# Neural-network predictions for materials that may not exist (not calculations)

| crystal | symmetry | case | functional | remark | result |
|---|---|---|---|---|---|
| NiB on Si(001), with segregated Sn | - | - | ML-DFT-r2SCAN | - | interface energy 0.7 J m-2 |
| junction between In<sub>x</sub>Ga<sub>1−x</sub>As (x = 0.6875) and ZnSe on InP(001) | - | - | ML-HSE06+SOC | this method failed a lab check | barrier height for electrons going from In<sub>0.6875</sub>Ga<sub>0.3125</sub>As to ZnSe 0.7 eV |
| Nb5Mn2 | I4/mmm | (001) surface | ML-DFT-r2SCAN | - | work function φ 3.8 eV |
| rhombohedral CaPbAlNbO<sub>6</sub> | R3 | - | ML-DFT-r2SCAN | - | m<sub>e</sub>* 1.4 mₑ |